## Ba4ZnCo3SiPt3O16 (space group No. 2), interchange of one Ba atom and one Zn atom, charge: 0
ML-DFT (r2SCAN) results
E_f (close antisite pair): 2.99 eV

## Fe2SiO4 (space group Pnma), Fe and Si on each other's sites, charge: 0
ML-DFT (r2SCAN) results
E_f (close antisite pair): 2.28 eV

## Al5C3N (space group No. 194), interchange of one C atom and one N atom, charge: 0
ML-DFT (r2SCAN) results
E_f (close antisite pair): -0.32 eV

## SrBi2O4 (space group No. 12), interchange of one Bi atom and one Sr atom, charge: 0
ML-r²SCAN+rVV10 results
E_f (close antisite pair): 1.23 eV

## Mg6Ti8N7 (space group No. 166), interchange of one Mg atom and one Ti atom, charge: 0
ML-DFT (r2SCAN) results
E_f (close antisite pair): 1.59 eV

## NiSi (space group Pnma), Ni and Si on each other's sites, charge: 0
ML-DFT (r2SCAN) results
E_f (close antisite pair): 2.65 eV

## ordered Ba0.25Ca0.75TiO3 (space group No. 123), interchange of one Ba atom and one Ca atom, charge: 0
ML-DFT (r2SCAN) results
E_f (close antisite pair): 0.10 eV

## Ta8InBi (space group No. 107), interchange of one Ta atom and one Bi atom, charge: 0
ML-DFT (r2SCAN) results
E_f (close antisite pair): 0.87 eV

## Cu2HgSnTe4 (space group I-42m), Cu and Hg on each other's sites, charge: 0
ML-r²SCAN+rVV10 results
E_f (close antisite pair): 0.16 eV

## arsenopyrite-type RhSb2, interchange of one Sb atom and one Rh atom, charge: 0
ML-DFT (r2SCAN) results
E_f (close antisite pair): 4.38 eV

## ZrAlP (space group No. 189), interchange of one Al atom and one Zr atom, charge: 0
ML-DFT (r2SCAN) results
E_f (close antisite pair): 2.13 eV

## YMn4Si2 (space group P42/mnm), Y and Si on each other's sites, charge: 0
ML-DFT (r2SCAN) results
E_f (close antisite pair): 3.65 eV